Estimated by a model fitted to DFT

When orthorhombic perovskite YScO3(110) with a cubic RuAl(111) overlayer is calculated with ML-predicted r²SCAN+rVV10 (remark: this method failed a lab check: work of separation), the work of separation is 1.81 J/m².